Q: What does ML-r2SCAN+rVV10 give for glassy Sb<sub>3</sub>Te<sub>4</sub>Se<sub>93</sub> (at.%) (remark: a learned potential made the glass)?
A: The elastic modulus is 12 GPa.

Q: What does ML-r2SCAN+rVV10 give for amorphous Nb64Ta36 oxide (remark: a learned potential made the glass)?
A: The elastic modulus is 72 GPa.